Estimated by a model fitted to DFT

- crystalline InGaZnO4, with Ga and Zn ordered in rows, V_Zn-O_i complex: estimated HSE06 (remark: shallow levels aren't counted) +2/+1 thermodynamic level (from VBM) 0.74 eV
- cubic BN, extra, interstitial Mn atom beside N replacing a B atom: ML-predicted HSE06 (remark: shallow levels aren't counted) ε(+2/+1) − E_V 1.54 eV
- alpha-Al2O3, Re on Al's site next to interstitial N: ML-predicted HSE06 (remark: shallow levels aren't counted) E(-1/-2) − E_VBM 7.17 eV
- tetragonal SrTiO3, Ta on Ti's site next to interstitial F: estimated HSE06 (remark: shallow levels aren't counted) transition level above valence band (+2/+1) 0.45 eV
- CuAu-I ordered InGaAs2, V_Ga-V_In complex, an ordered alloy: ML-predicted HSE06 (remark: shallow levels aren't counted) E(-1/-2) − E_VBM 0.42 eV
- monoclinic ZrO2, Na on the Zr site beside an Al_Zr substitution: ML-HSE06 (remark: shallow levels aren't counted) 0/-1 thermodynamic level (from VBM) 0.75 eV
- wurtzite GaN, Si replacing a Ga atom beside Mo on the Ga site: ML-estimated HSE06 (remark: shallow levels aren't counted) thermodynamic charge transition level (+1/0) from the valence band 3.16 eV
- β-Ga2O3, single N interstitial as a nearest neighbour of the Hf_Ga substitutional defect: ML-HSE06 (remark: shallow levels aren't counted) transition level above valence band (+2/+1) 1.82 eV
- ZrSiO4 in I41/amd, P on Si's site next to interstitial Cr: ML-estimated HSE06 (remark: shallow levels aren't counted) -2/-3 charge-state transition energy above the VBM 6.31 eV
- β-Si3N4, Be_Si-Cd_Si pair: surrogate HSE06 (remark: shallow levels aren't counted) location of ε(-3/-4) above the valence band edge 3.11 eV
- 4H-SiC in P63mc, nearest-neighbour configuration of a single O interstitial and substitutional Cl on the Si site: ML-HSE06 (remark: shallow levels aren't counted) transition level above valence band (0/-1) 2.72 eV
- HfZrO4 in Pc, substitutional barium on the zirconium sublattice next to titanium replacing a hafnium atom, an ordered alloy: ML-estimated HSE06 (remark: shallow levels aren't counted) position of the -3/-4 level above the VBM 5.46 eV